Properties predicted by machine learning for materials that may not exist (not simulated directly)

Calculations on the (100) surface of Mg3(BO3)2 (space group P-1) (from the bulk band edges) with ML-HSE06 hybrid DFT yield a valence band maximum below the vacuum level of 7.4 eV. With ML-r2SCAN meta-GGA, we obtain for the (111) surface of Ba2BiInO6 (space group P-1, no. 2) (from the bulk band edges) a valence band maximum below the vacuum level of 5.3 eV. Calculations on the (100) surface of YAlPo3 (space group Pnma) (from the bulk band edges) with ML-HSE06 hybrid DFT yield a valence band maximum below the vacuum level of 5.1 eV. Calculations on the (010) surface of Ge4Cl5LiO2 (space group P21/c, no. 14) (from the bulk band edges) with ML-r²SCAN+rVV10 yield a valence band maximum below the vacuum level of 6.5 eV. Calculations on the (130) surface of ordered Cs0.5Rb0.5BrF4 (space group C2, no. 5) (from the bulk band edges) with ML-r2SCAN meta-GGA yield a valence band maximum below the vacuum level of 7.5 eV. Calculations on the (20-1) surface of Mg2TcO4 (space group C2/m, no. 12) (from the bulk band edges) with ML-r2SCAN meta-GGA yield a valence band maximum below the vacuum level of 4.4 eV. Calculations on the (11-20) surface of Y6OsO12 (space group R-3, no. 148) (from the bulk band edges) with ML-r2SCAN meta-GGA yield a valence band maximum below the vacuum level of 3.3 eV. Calculations on the (0001) surface of MnSnBiF6 (space group P-31c, no. 163) (from the bulk band edges) with ML-HSE06 hybrid DFT yield a valence band maximum below the vacuum level of 5.8 eV. With ML-HSE06 hybrid DFT, we obtain for the (120) surface of ZrSnGeO6 (space group Pca21, no. 29) (from the bulk band edges) a valence band maximum below the vacuum level of 8.7 eV. With ML-r²SCAN+U, we obtain for the (10-14) surface of La2AgGaO6 (space group R-3, no. 148) (from the bulk band edges) a valence band maximum below the vacuum level of 6.3 eV. Calculations on the (11-1) surface of Ba3P4O13 (space group P1) (from the bulk band edges) with ML-r2SCAN meta-GGA yield a valence band maximum below the vacuum level of 6.1 eV. Calculations on the (100) surface of FeBiO3 (space group Pnma) (from the bulk band edges) with ML-HSE06 hybrid DFT yield a valence band maximum below the vacuum level of 6.5 eV. Calculations on the (100) surface of Ba2InPaS6 (space group P21/c) (from the bulk band edges) with ML-HSE06 hybrid DFT yield a valence band maximum below the vacuum level of 6.4 eV. With ML-HSE06 hybrid DFT, we obtain for the (10-11) surface of La2FeAlO6 (space group R32) (from the bulk band edges) a valence band maximum below the vacuum level of 6.3 eV. With ML-HSE06 hybrid DFT, we obtain for the (101) surface of NH4Br (space group P4/nmm) (from the bulk band edges) a valence band maximum below the vacuum level of 7.1 eV. Calculations on the (031) surface of BaFe2OS2 (space group Pmmn) (from the bulk band edges) with ML-r2SCAN meta-GGA yield a valence band maximum below the vacuum level of 4.1 eV. Calculations on the (20-25) surface of LiNbO3-type nickel titanate (from the bulk band edges) with ML-HSE06 hybrid DFT yield a valence band maximum below the vacuum level of 7.5 eV. With ML-HSE06 hybrid DFT, we obtain for the (100) surface of bismuth scandate (BiScO3) (space group P21/c, no. 14) (from the bulk band edges) a valence band maximum below the vacuum level of 5.6 eV. With ML-r2SCAN meta-GGA, we obtain for the (100) surface of barium trisulfide (BaS3) (space group P-421m, no. 113) (from the bulk band edges) a valence band maximum below the vacuum level of 5.5 eV. Calculations on the (20-1) surface of CsTaS3 (space group P21, no. 4) (from the bulk band edges) with ML-r²SCAN+rVV10 yield a valence band maximum below the vacuum level of 5.2 eV. With ML-HSE06 hybrid DFT, we obtain for the (103) surface of calcium selenogallate (CaGa2Se4) (space group I-4, no. 82) (from the bulk band edges) a valence band maximum below the vacuum level of 6.7 eV. Calculations on the (310) surface of Sr3Mg3HgO7 (space group I4/m, no. 87) (from the bulk band edges) with ML-HSE06 hybrid DFT yield a valence band maximum below the vacuum level of 4.9 eV. Calculations on the (11-20) surface of CsFeO2 (space group P63/mmc, no. 194) (from the bulk band edges) with ML-r²SCAN+U yield a valence band maximum below the vacuum level of 4.2 eV. With ML-HSE06 hybrid DFT, we obtain for the (12-30) surface of Y3MnAlTe7 (space group P63) (from the bulk band edges) a valence band maximum below the vacuum level of 5.5 eV. With ML-HSE06 hybrid DFT, we obtain for the (011) surface of NaLa2HO3 (space group Immm, no. 71) (from the bulk band edges) a valence band maximum below the vacuum level of 5.0 eV. Calculations on the (211) surface of Cr8In21Ag3F48 (space group Fm-3m, no. 225) (from the bulk band edges) with ML-HSE06 hybrid DFT yield a valence band maximum below the vacuum level of 5.0 eV. With ML-r2SCAN meta-GGA, we obtain for the (310) surface of MgSnF4 (space group C2/c) (from the bulk band edges) a valence band maximum below the vacuum level of 6.4 eV. Calculations on the (010) surface of Ti5Co2Mo3F30 (space group Pmc21, no. 26) (from the bulk band edges) with ML-r²SCAN+U yield a valence band maximum below the vacuum level of 6.3 eV. Calculations on the (101) surface of AcAsO4 (space group I41/a, no. 88) (from the bulk band edges) with ML-HSE06 hybrid DFT yield a valence band maximum below the vacuum level of 6.7 eV. With ML-r2SCAN meta-GGA, we obtain for the (100) surface of strontium titanate (SrTiO3) (space group I4/mcm, no. 140) (from the bulk band edges) a valence band maximum below the vacuum level of 6.5 eV. With ML-r²SCAN+U, we obtain for the (130) surface of Ca3Yb4Fe2O12 (space group Cmcm) (from the bulk band edges) a valence band maximum below the vacuum level of 4.5 eV. With ML-HSE06 hybrid DFT, we obtain for the (110) surface of LiZn3In2AgHg3S10 (space group C2/c, no. 15) (from the bulk band edges) a valence band maximum below the vacuum level of 6.2 eV.